Rough figures, taken from calculations and perturbed at random

At the approximate HSE06 hybrid DFT level, Ti on Si's site next to a vacancy of Si in 4H-SiC [P63mc] (remark: Ti_Si–v_Si(0) can rearrange into a lower defect; Ti_Si–v_Si(-1) can rearrange into a lower defect; Ti_Si–v_Si can rearrange into a lower defect) shows an E_CBM - E(0/-) of 2.04 eV.
According to approximate HSE06 hybrid DFT, a substitutional Hf impurity at the Si site paired with a substitutional B impurity at the Si site in β-Si₃N₄ has a binding energy ((B_{Si}-Hf_{Si})′ formed from B_{Si}′ + Hf_{Si}×, positive if bound) of 0.6 eV.
According to approximate HSE06 hybrid DFT, a substitutional Y impurity at the Hf site paired with a substitutional Ta impurity at the Hf site in HfO₂ [Pca2₁] (remark: some electrons of Ta_Hf–Y_Hf(-5) may be the host's own; Ta_Hf–Y_Hf(-5) may not be converged; some electrons of Ta_Hf–Y_Hf(-6) may be the host's own; Ta_Hf–Y_Hf(-6) may not be converged) has an E_CBM - E(5-/6-) of -0.06 eV.
According to approximate HSE06 hybrid DFT, Mg on Ga's site next to N on P's site in zinc-blende GaP [F-43m] has a binding energy (neutral pair from neutral constituents, positive if bound) of 0.66 eV.
According to approximate HSE06 hybrid DFT, a substitutional Mg impurity at the Zr site paired with a substitutional Hf impurity at the Zr site in monoclinic ZrO₂ has a binding energy ((Hf_{Zr}-Mg_{Zr})′′ formed from Hf_{Zr}× + Mg_{Zr}′′, positive if bound) of 0.32 eV.
According to approximate HSE06 hybrid DFT, an interstitial H atom paired with a substitutional C impurity at the O site in c-In₂O₃ (remark: C_O–H_i(+7) may not be converged; C_O(+6) may not be converged) has a binding energy ((C_{O}-Hᵢ)••••••• formed from C_{O}•••••• + Hᵢ•, positive if bound) of -1.92 eV.
At the approximate HSE06 hybrid DFT level, interstitial H (Hᵢ) diffusion in zinc-blende ZnSe (charge state -1) shows a 3D migration energy barrier Em of 1.04 eV.
According to approximate HSE06 hybrid DFT, As on Si's site next to C on Si's site in diamond cubic Si [Fd-3m] has an E(0/-) - E_VBM of 1.33 eV.
At the approximate HSE06 hybrid DFT level, an interstitial Cu atom paired with a substitutional S impurity at the O site in quartz (SiO₂) [P3₂21] (remark: S_O–Cu_i(+2) is lower with its parts further apart; S_O(+2) may not be converged; the host may rearrange around S_O(+2)) shows a binding energy (p-type limit, EF = Ev, positive if bound) of -0.92 eV.
According to approximate HSE06 hybrid DFT, Si on Ga's site next to Sn on Ga's site in InGaZnO4 [P2/m] (an ordered alloy) (remark: at or just beyond a band edge in HSE06) has an E(2+/0) - E_VBM of 2.7 eV.
At the approximate HSE06 hybrid DFT level, interstitial Ge (Geᵢ) diffusion in zinc-blende GaAs (charge state +2) shows a 3D migration energy barrier Em of 1.52 eV.
At the approximate HSE06 hybrid DFT level, a substitutional N impurity at the O site in corundum (Al₂O₃) shows an E(3+/2+) - E_VBM of 1.3 eV.